Estimated by a model fitted to DFT

With ML-r2SCAN+rVV10, we obtain for TiAl(101) bonded to Mo-terminated rhombohedral MoB2-type MoB2(0001) (remark: this method has passed no lab check, and failed one on pairs that react) an ideal work of separation (W_sep) of 4.27 J m⁻².
Calculations on RuAl(110) on CaZrO3(001) (orthorhombic perovskite structure) with ML-r2SCAN+rVV10 (remark: this method failed a lab check: a work of adhesion's change between two substrates) yield an ideal work of separation (W_sep) of 1.49 J m⁻².
With ML-r2SCAN+rVV10, we obtain for hexagonal Zr(0001) on a cubic YB6(110) substrate a separation work of 4.28 J m⁻².
With ML-r2SCAN+rVV10, we obtain for orthorhombic Pd3B(001) on a hexagonal Ti(0001) substrate a separation work of 4.51 J m⁻².
Calculations on orthorhombic KO(111) on a β-Li3Sb(111) substrate with ML-r2SCAN+rVV10 yield a separation work of 0.81 J m⁻².
Calculations on monoclinic Ni5Ge3(100) on an orthorhombic BaAg2(011) substrate with ML-r2SCAN+rVV10 yield a separation work of 1.98 J m⁻².
With ML-r2SCAN+rVV10, we obtain for t-HfO2(001) on an orthorhombic LaAsTe(001) substrate a separation work of 0.87 J m⁻².
With ML-r2SCAN+rVV10, we obtain for Ce(111) bonded to Mo-terminated A15-type Mo3Si(110) (remark: this method has passed no lab check, and failed one on pairs that react) an ideal work of separation (W_sep) of 3.76 J m⁻².
Calculations on hexagonal Zr(10-11) on a rhombohedral Ni3S2(01-12) substrate with ML-r2SCAN+rVV10 yield a separation work of 4.22 J m⁻².
With ML-r2SCAN+rVV10, we obtain for Pt(001) bonded to rock salt-type TaC(001) (remark: this method has passed no lab check, and failed one on pairs that react) an ideal work of separation (W_sep) of 3.64 J m⁻².
With ML-r2SCAN+rVV10, we obtain for CsCl-type YAg(100) on an orthorhombic TiSi(110) substrate a separation work of 2.83 J m⁻².
With ML-r2SCAN+rVV10, we obtain for cubic LaPd3(100) on an orthorhombic Pb2OClF(010) substrate (remark: this method failed a lab check: work of separation) a separation work of 0.75 J m⁻².
With ML-r2SCAN+rVV10, we obtain for CrB-type TaB(111) on a rhombohedral LaAlO3(11-20) substrate (remark: this method failed a lab check: work of separation) a separation work of 2.34 J m⁻².
Calculations on Pd(001) on GeO2(100) (rutile structure) with ML-r2SCAN+rVV10 (remark: this method failed a lab check: a work of adhesion's change between two substrates) yield an ideal work of separation (W_sep) of 0.79 J m⁻².
Calculations on Pd(001) bonded to SrO-terminated cubic perovskite-type SrTiO3(001) with ML-r2SCAN+rVV10 (remark: this method failed a lab check: a work of adhesion's change between two substrates) yield an ideal work of separation (W_sep) of 1.18 J m⁻².
Calculations on rhombohedral CdCN2(01-12) on an orthorhombic AgCuS(010) substrate with ML-r2SCAN+rVV10 yield a separation work of 0.41 J m⁻².